Machine-learning estimates, not calculations

ML-predicted r²SCAN+rVV10 gives LiPd(0001) on a GdTaO4(001) substrate (remark: this method failed a lab check: work of separation) a work of separation (WoS) of 1.91 J/m^2.